Estimated by a model fitted to DFT

| crystal | space group | system | functional | remark | result |
|---|---|---|---|---|---|
| cuprite Cu2O | - | Ru interstitial carrying total charge +3 | surrogate HSE06 | - | diffusion barrier 1.12 eV |
| InGaZnO4 | P2/m | Fe_Zn-Cr_i complex, an ordered alloy | ML-HSE06 | - | binding energy of the pair in charge state +4 -1.03 eV |
| hexagonal La2O3 | - | Cu interstitial adjacent to one C atom in place of a host O atom | ML-predicted HSE06 | - | binding energy in the neutral charge state 2.79 eV |
| monoclinic Ga2O3 | #12 | vanadium interstitial migration, β-phase, charge state +4 | ML-HSE06 | - | migration barrier 0.98 eV |
| zinc-blende GaAs | F-43m | Ba on Ga's site next to S on As's site | ML-predicted HSE06 | shallow levels aren't counted | ε(+1/0) above the valence band maximum 0.06 eV |
| SiGe, ordered as zinc blende (the real alloy is random) | - | nearest-neighbor pair of W substituting for Si and Re substituting for Si | ML-HSE06 | - | binding energy evaluated at mid-gap 0.42 eV |
| B1 MgO | - | Be on the Mg sublattice immediately neighbouring the N_O substitutional defect | ML-estimated HSE06 | shallow levels aren't counted | transition level above valence band (0/-1) 2.35 eV |
| bulk 2H-MoS2 | - | complex of a Nb_Mo substitution and Ti at a Mo site | ML-estimated HSE06 | - | binding energy (positive if they attract) (Nb_Mo(-1) + Ti_Mo(-1) → Nb_Mo–Ti_Mo(-2)) -0.49 eV |
| zinc-blende ZnS | - | V_Zn-F_i complex | ML-predicted HSE06 | - | binding energy (positive if they attract) (v_Zn(-2) + F_i(-1) → v_Zn–F_i(-3)) -0.87 eV |
| ZnO | P63mc | Fe_Zn–V_Zn pair [-2], wurtzite | ML-HSE06 | - | migration barrier 1.13 eV |
| zinc-blende ZnTe | - | interstitial Co next to interstitial F | surrogate HSE06 | - | binding energy, neutral complex from neutral partners 2.43 eV |
| quartz (SiO2) | P3221 | substitutional C on the O sublattice paired with a Cr interstitial | ML-predicted HSE06 | - | energy released by the reaction C_O(0) + Cr_i(+1) → C_O–Cr_i(+1) 2.77 eV |